## AlMg₂AgTe₄ (space group I4̄2m, #121), vanadium substituting for Mg
ML-DD-RSH-CAM results
remark: further charges may be stable
(1+/0) thermodynamic transition level above the valence band edge: 0.71 eV

## monoclinic lanthanum orthovanadate, Cl substituting for O (Cl_{O})
ML-r2SCAN with HSE06 band edges results
remark: further charges may be stable
(1+/0) thermodynamic transition level above the valence band edge: 3.39 eV

## Ga₅As₃Se₃ (space group P3̄m1, #164), antisite As on the Ga sublattice (As_{Ga})
ML-r2SCAN with HSE06 band edges results
remark: further charges may be stable
(1+/0) thermodynamic transition level above the valence band edge: 0.53 eV

## ordered In₀.₂₅Ga₀.₇₅N (space group P4̄3m, #215), S substituting for N (S_{N})
ML-HSE06 results
remark: further charges may be stable
(1+/0) thermodynamic transition level above the valence band edge: 2.14 eV

## RbAl3BO3F7 (space group P-1), interstitial F
ML-r2SCAN with HSE06 band edges results
remark: further charges may be stable
(1+/0) thermodynamic transition level above the valence band edge: 0.96 eV

## Y₂MgO₄ (space group Fd3̄m, #227), Y interstitial (Yᵢ)
ML-DD-RSH-CAM results
remark: further charges may be stable
(1+/0) thermodynamic transition level above the valence band edge: 6.72 eV

## pyrite-type platinum diarsenide, Mn substituting for As (Mn_{As})
ML-r2SCAN with HSE06 band edges results
remark: further charges may be stable
(1+/0) thermodynamic transition level above the valence band edge: 0.14 eV

## Ag2HgGeTe4 (space group Pmn21), Te on Ge's site
ML-HSE06 results
remark: further charges may be stable
(1+/0) thermodynamic transition level above the valence band edge: 0.16 eV

## BaMg5As4 (space group P-3m1), Eu on Ba's site
ML-HSE06 results
remark: further charges may be stable
(1+/0) thermodynamic transition level above the valence band edge: 0.20 eV

## HfNp2O8 (space group P-1), Np on Hf's site
ML-HSE06 results
remark: further charges may be stable
(1+/0) thermodynamic transition level above the valence band edge: 1.37 eV

## orthorhombic lanthanum rhodium oxide, interstitial H atom (Hᵢ)
ML-r2SCAN with HSE06 band edges results
remark: further charges may be stable
(1+/0) thermodynamic transition level above the valence band edge: 1.80 eV

## BiScB₂O₆ (space group R3̄, #148), Zr substituting for Sc (Zr_{Sc})
ML-r2SCAN with HSE06 band edges results
remark: further charges may be stable
(1+/0) thermodynamic transition level above the valence band edge: 4.10 eV